Surrogate-model predictions

With ML-predicted r2SCAN+rVV10, we obtain for a WSi2(101)/VNi3(101) junction an ideal work of separation (W_sep) of 4.7 J/m^2. With ML-predicted r2SCAN+rVV10, we obtain for a Ru(10-10)/Pd7Se2(001) junction an ideal work of separation (W_sep) of 3.6 J/m^2. With ML-predicted r2SCAN+rVV10, we obtain for I4/mcm Mo5Ge3(110) on Immm Rb2PtS2(011) (remark: this method failed a lab check: work of separation) an ideal work of separation (W_sep) of 0.6 J/m^2. With ML-predicted r2SCAN+rVV10, we obtain for a NiTe2(0001)/TlBr(110) junction (remark: this method failed a lab check: work of separation) an ideal work of separation (W_sep) of 0.4 J/m^2. Calculations on a BAs(111)B/hexagonal MoTe2(0001) junction with ML-predicted r2SCAN+rVV10 yield an ideal work of separation (W_sep) of 0.4 J/m^2. Calculations on a BaCeO3(010)/ZnAl2Te4(100) junction with ML-predicted r2SCAN+rVV10 yield an ideal work of separation (W_sep) of 0.5 J/m^2. With ML-predicted r2SCAN+rVV10, we obtain for a MgBr2(0001)/AlP(100) junction an ideal work of separation (W_sep) of 0.2 J/m^2. With ML-predicted r2SCAN+rVV10, we obtain for a TiAl3(112)/Mn2Au(001) junction an ideal work of separation (W_sep) of 3 J/m^2. Calculations on Cmcm BaPd(010) on F-43m InAs(110) with ML-predicted r2SCAN+rVV10 (remark: this method failed a lab check: work of separation) yield an ideal work of separation (W_sep) of 1.1 J/m^2. With ML-predicted r2SCAN+rVV10, we obtain for the Mo(110)–Al-terminated 211 MAX-structured Ti2AlC(0001) interface (remark: this method has passed no lab check, and failed one on pairs that react) a separation work of 4.5 J/m^2. With ML-predicted r2SCAN+rVV10, we obtain for a ThNi2(10-10)/HgIn(01-12) junction an ideal work of separation (W_sep) of 2.7 J/m^2. Calculations on a KZnF3(100)/PdS(001) junction with ML-predicted r2SCAN+rVV10 yield an ideal work of separation (W_sep) of 0.7 J/m^2. With ML-predicted r2SCAN+rVV10, we obtain for a ScB2(11-20)/Si3Ge(110) [diamond structure (100)] junction (remark: this method failed a lab check: work of separation) an ideal work of separation (W_sep) of 3.1 J/m^2. Calculations on a Cr5B3(101)/LiCoO2(10-14) junction with ML-predicted r2SCAN+rVV10 (remark: this method failed a lab check: work of separation) yield an ideal work of separation (W_sep) of 3.1 J/m^2. Calculations on a BAs(100)/KBr(110) junction with ML-predicted r2SCAN+rVV10 yield an ideal work of separation (W_sep) of 0.3 J/m^2. Calculations on a Cu6Sn5(100)/HfIr3(100) junction with ML-predicted r2SCAN+rVV10 yield an ideal work of separation (W_sep) of 3.8 J/m^2. With ML-predicted r2SCAN+rVV10, we obtain for a VTc(100)/Ru2Si(001) junction an ideal work of separation (W_sep) of 5.2 J/m^2. Calculations on a Pd3B(010)/TaB2(0001) junction with ML-predicted r2SCAN+rVV10 yield an ideal work of separation (W_sep) of 4 J/m^2. With ML-predicted r2SCAN+rVV10, we obtain for a Ni5Ge3(100)/Sc3InN(110) junction an ideal work of separation (W_sep) of 3 J/m^2. With ML-predicted r2SCAN+rVV10, we obtain for a Pd(111)/ZnSnAs2(110) junction (remark: this method failed a lab check: work of separation) an ideal work of separation (W_sep) of 2.5 J/m^2. With ML-predicted r2SCAN+rVV10, we obtain for Pm-3m TiRu(110) on I4/mmm Bi2O2Se(103) (remark: this method failed a lab check: work of separation) an ideal work of separation (W_sep) of 2.9 J/m^2. With ML-predicted r2SCAN+rVV10, we obtain for a MgTe2O5(010)/RbErS2(0001) junction an ideal work of separation (W_sep) of 0.4 J/m^2. Calculations on Re(0001) on Nb2C(01−12) (anti-CdI2 structure) with ML-predicted r2SCAN+rVV10 (remark: this method has passed no lab check, and failed one on pairs that react) yield a separation work of 4.1 J/m^2. With ML-predicted r2SCAN+rVV10, we obtain for the Be(0001)–SiC(11−20) (4H type) interface (remark: this method failed its lab check) a separation work of 2.5 J/m^2. With ML-predicted r2SCAN+rVV10, we obtain for Im-3m W(110) on P21/m Bi2In4S9(100) (remark: this method failed a lab check: work of separation) an ideal work of separation (W_sep) of 1.7 J/m^2. Calculations on a LaYO3(100)/KTbS2(10-14) junction with ML-predicted r2SCAN+rVV10 yield an ideal work of separation (W_sep) of 0.9 J/m^2. Calculations on a MgAg(111)/Nb2B3(111) junction with ML-predicted r2SCAN+rVV10 yield an ideal work of separation (W_sep) of 2.4 J/m^2. With ML-predicted r2SCAN+rVV10, we obtain for an Os(10-11)/Ba4Sb2O(101) junction (remark: this method failed a lab check: work of separation) an ideal work of separation (W_sep) of 1.9 J/m^2. Calculations on a CaGeN2(001)/KNbO3(100) junction with ML-predicted r2SCAN+rVV10 yield an ideal work of separation (W_sep) of 1.1 J/m^2. Calculations on a Ti(10-10)/Ca2Si(100) junction with ML-predicted r2SCAN+rVV10 (remark: this method failed a lab check: work of separation) yield an ideal work of separation (W_sep) of 2.1 J/m^2. Calculations on Fm-3m Ag(111) on R-3m KLaS2(10-14) with ML-predicted r2SCAN+rVV10 (remark: this method failed a lab check: work of separation) yield an ideal work of separation (W_sep) of 0.6 J/m^2. Calculations on a Hf5Al3N(10-10)/WS2(0001) junction with ML-predicted r2SCAN+rVV10 (remark: this method failed a lab check: work of separation) yield an ideal work of separation (W_sep) of 0.7 J/m^2.